## Pd3PtAg3 (R-3), neutral V(Ag) defect, Ag-rich
ML-DFT-r2SCAN results
E_form: 1.16 eV

## diamond(100) contacted by Nb3Ga2
ML-r²SCAN with HSE06 band edges results
remark: this method failed a lab check
electron barrier height: 3.96 eV

## monoclinic MoO2(10-1)/wurtz-stannite AgCd2GaS4(010), lattice match 3
ML-r²SCAN+rVV10 with HSE06 band edges results
remark: this method failed a lab check
electron barrier height: 0.91 eV

## Mn-doped Ti at 500 K
ML-DFT-r2SCAN results
Gibbs energy of GB segregation: -0.17 eV